Machine-learning estimates for possibly hypothetical materials (not calculations)

1. orthorhombic Ge₅Li₃ (space group Pbam), neutral Va_Ge, Ge-rich conditions: ML-DFT-r2SCAN formation energy E_f 0.79 eV
2. monoclinic FeMg₂O₈Ta₂ (space group C2/c): ML-HSEsol (remark: without LO-TO splitting) ω_max(Γ) 865 1/cm
3. glassy Ge–Te–S (43 at.% Ge, 19 at.% Te and 38 at.% S): ML-r²SCAN+rVV10 (remark: a learned potential made the glass) modulus of elasticity in tension 26.1 GPa
4. ML PbI₂ in contact with In(101): ML-r²SCAN+rVV10 rigid work of separation 0.26 J m-2
5. Nb3Pb on CdS(000-1): ML-r²SCAN with HSE06 band edges (remark: this method failed a lab check) E_c − E_F at the interface 0.48 eV
6. RaTi5Nb4GeO23 (space group C2/c), (100) surface: ML-DFT-r2SCAN ionization energy 7.24 eV
7. orthorhombic CdLa₂MgPo₅ (space group Cmc2₁), Va_Po: ML-r²SCAN+rVV10 with HSE06 band edges (remark: further charges may be stable) donor level (1+/0) above E_v 0.68 eV
8. monoclinic Cl₂ILa₂N (space group C2/m): ML-r²SCAN+rVV10 predicted bandgap energy 2.47 eV
9. Ce4Sn2Se5O5 (space group Pbam): ML-DFT-HSE06 predicted bandgap energy 0.54 eV
10. a-SiO₂/a-HfO₂ heterostructure with a ternary oxide interlayer of 75 cation% Tb and 25 cation% P: ML-DFT-r2SCAN (remark: a learned potential made the glass; this method failed a lab check; the HfO2 is largely crystalline) threshold voltage shift -0.359 V
11. Pd(100) (Fm-3m) deposited on MgNb₂O₆(110) (Pbcn): ML-r²SCAN+rVV10 with HSE06 band edges (remark: this method failed a lab check) E_c − E_F at the interface 1.87 eV
12. HfSCl (space group Pmmn): ML-rev-vdW-DF2 ΔH_f -1.74 eV atom⁻¹
13. lithium in hexagonal close-packed cobalt at 900 K: ML-DFT-r2SCAN free energy of grain boundary segregation -0.19 eV
14. crystalline Mo3RhN4 on amorphous ZrO2 with 7 O/nm² between them: ML-DFT-r2SCAN (remark: a learned potential made the glass; this method failed a lab check) effective workfunction Φ_eff 5.38 eV
15. a-Al₂O₃–crystalline Ir₃Pt interface: ML-DFT-r2SCAN (remark: a learned potential made the glass) unrelaxed work of adhesion 1.22 J m-2
16. glassy zirconium titanium lanthanum oxide (Ti/(Zr+Ti+La) = 0.08, La/(Zr+Ti+La) = 0.04): ML-DFT-r2SCAN (remark: a learned potential made the glass) static relative permittivity ε_r 24.3